Estimated by a model fitted to DFT

Formula; Case; Theory; Remark; -1/-3 charge-state transition energy above the VBM [eV]
monoclinic HfO2; single La atom replacing Hf adjacent to an interstitial Be atom; ML-predicted HSE06; shallow levels aren't counted; 5.66